Estimates from a network trained on simulations for real and hypothetical materials

We ran ML-r²SCAN+rVV10 on amorphous Pb-Si-S (29 at.% Si and 14 at.% S, balance Pb) (remark: a learned potential made the glass) and found that its mean coordination number (MCN) is 5.
When Zr4IrRu3 in Pmmm is calculated with ML-r2SCAN, the plasma frequency along the direction where it is lowest is 4.2 eV.
When BaB2C2S6 in C222_1 is calculated with ML-r²SCAN+rVV10 shifted to the HSE06 gap, the limiting efficiency of a 0.5-micrometre-thick solar cell based on the direct absorption spectrum is 1 %.
When Ti10Al3Pt3 in P-62m is calculated with ML-r2SCAN, the lowest unscreened intraband plasma energy over electric-field directions is 1.4 eV.
When NaLuGe2O6 in C2/c is calculated with ML-r²SCAN shifted to the HSE06 gap, the Δn (long-wavelength limit) is 0.03.
When Au5RhAl6 in Cmmm is calculated with ML-r2SCAN, the Im ε_inter at ħω = 0.75 eV is 42.
We ran ML-r2SCAN on BaNiIn4 in Cmcm and found that its interconnect figure of merit ρλ is 18 ×10⁻¹⁶ Ω m².
We ran ML-r2SCAN on Ac2GeHO in I-4m2 and found that its ⟨ε2^inter⟩ (800–2500 nm) is 5.